A fitted model's guesses for real and hypothetical materials (not first-principles results):

tetragonal CaBe2Si2O7 (I-42m), N substituting for O (NO) by ML-r2SCAN with HSE06 band edges (remark: further charges may be stable) -> (0/−1) charge transition level above the VBM 2.97 eV
monoclinic BaZnBe2F8 (20-1) surface (C2/m) by ML-r²SCAN -> E_vac − E_VBM 8.85 eV
monoclinic LiMnHP3O10 (110) surface (C2/c), from the bulk band edges by ML-HSE06 -> E_vac − E_VBM 8.75 eV
cubic ScAl3(100) on cubic CdF2(110) by ML-r2SCAN+rVV10 with HSE06 band edges (remark: this method failed a lab check) -> Schottky barrier to the conduction band 0.03 eV
monolayer SnS on Ir(100) by ML-r2SCAN+rVV10 -> work per unit area to rigidly separate the interface 2.86 J m⁻²
Fe2Al6H (Fm-3m) by ML-PBEsol -> electron-phonon resistivity at 300 K 40.6 uOhm cm
orthorhombic ordered Y6AlTe1.5Se1.5C2 (Fmmm) by ML-r²SCAN -> free-carrier plasma frequency 1.80 eV
monoclinic ordered Mg0.5Cd0.5Te0.25Se0.75 (C2) by ML-r2SCAN+U (remark: without LO-TO splitting) -> highest Γ-point phonon frequency 283 cm^-1
Nd2NbAg3Hg2O8 (P-1) by ML-r²SCAN -> incompressibility 86 GPa
rhombohedral Ga2Mo3O12 (R-3) by ML-r²SCAN -> ε_elec from r2SCAN 3.17
BaUO4 (Pbcm), (101) surface, from the bulk band edges by ML-r²SCAN -> E_vac − E_VBM 5.67 eV
orthorhombic KCaAlTe3 (131) surface (Cmcm), from the bulk band edges by ML-r2SCAN+rVV10 -> E_vac − E_VBM 4.86 eV